Surrogate-model predictions

Within surrogate HSE06, a complex of Zr substituting for Ga and interstitial Co in β-Ga2O3 is found to have a pair binding energy for a Fermi level at mid-gap of -0.9 eV.